Calculated results with some random noise added

## Ga2O3 [C2/m], Mo migration by the interstitial mechanism, β-phase, charge +2, unpaired electrons: 2
approximate r2SCAN results
remark: In r2SCAN a form with the displaced host atom further from the guest, or the host further rearranged, lies up to 0.3 eV below the lowest compact form
migration barrier height along [0 1 0]: 1.04 eV

## WS2 [P63/mmc], Ni migration by the interstitial mechanism, bulk 2H, charge 0
approximate r2SCAN results
(0 0 1) in-plane migration barrier: 1.47 eV

## ordered zinc-blende In$_{0.5}$Ga$_{0.5}$As [P$\bar{4}$m2], Cl hopping between interstitial positions, 1- charge state
approximate HSE06 results
remark: The lowest form's or the saddle's largest moves, in the smaller cell and then in HSE06, add up to over 0.8 Å, so HSE06's value is less sure
(0 0 1) in-plane migration barrier: 0.15 eV

## zinc-blende ZnTe [F$\bar{4}$3m], vacancy-mediated Cd diffusion on the Zn sublattice, 2- charge state
approximate HSE06 results
E$_{mig}$ for 3D diffusion: 1.4 eV